Surrogate-model predictions

| crystal | symmetry | system | functional | remark | result |
|---|---|---|---|---|---|
| monoclinic hafnia | - | complex formed by interstitial hafnium and interstitial sodium | surrogate HSE06 | - | binding energy of the complex for (Hf(i)-Na(i)) (q = +4) formed from Hf(i) (q = +3) + Na(i) (q = +1) (positive means attraction) -0.47 eV |
| 4H-silicon carbide | - | complex formed by a silver atom occupying a carbon lattice site and a gallium atom occupying a silicon lattice site | estimated HSE06 | shallow levels aren't counted | ε(−2/−3) − Ev 2.87 eV |
| wurtzite aluminum nitride | P63mc | complex formed by interstitial nitrogen and interstitial sodium | ML-estimated HSE06 | - | binding energy of the complex for (N(i)-Na(i)) (q = +2) formed from N(i) (q = +1) + Na(i) (q = +1) (positive means attraction) -0.47 eV |
| wurtzite gallium nitride | - | complex formed by an antimony atom occupying a gallium lattice site and interstitial nitrogen | ML-HSE06 | shallow levels aren't counted | ε(+2/+1) − Ev 1.03 eV |
| theta-Al2O3 | C2/m | C on O's site next to interstitial H | ML-HSE06 | - | binding energy of the complex for (C(O)-H(i)) (q = +3) formed from C(O) (q = +2) + H(i) (q = +1) (positive means attraction) -0.19 eV |